Estimated by a model fitted to DFT

MgB2 (10-11) [P6/mmm] covered by Sn (101) [I4_1/amd]
functional: estimated r2SCAN+rVV10
work per unit area to separate the interface into two free surfaces: 1.45 J/m²

SrTiO3 (110) [Pm-3m] covered by SrHfO3 (010) [Pnma]
functional: estimated r2SCAN+rVV10
work per unit area to separate the interface into two free surfaces: 1.61 J/m²